Estimates from a network trained on simulations (not simulated directly)

[ML-r²SCAN+U] P4Mn4O13 in P-1: electron effective mass m* = 0.5 m₀
[ML-r²SCAN+rVV10] CdH2SCl2 in P1: electron effective mass m* = 0.5 m₀
[ML-r²SCAN+U] strontium tin iron oxide SrSnFeO4 in C2/m: electron effective mass m* = 0.4 m₀
[ML-r²SCAN+U] magnesium nickel molybdenum oxide Mg2NiMoO6 in P21/c: electron effective mass m* = 2.6 m₀
[ML-HSE06 with spin-orbit coupling where it matters, over all directions] calcium radium oxide Ca2RaO3 in Imm2: electron effective mass m* = 0.5 m₀
[ML-r²SCAN+rVV10] C12H20BPSi in P21: electron effective mass m* = 4 m₀
[ML-r²SCAN+U+rVV10] MnCl2·H2O in Pnma: electron effective mass m* = 2.5 m₀
[ML-r²SCAN+rVV10] C7H5AgN4 in P21/c: electron effective mass m* = 4 m₀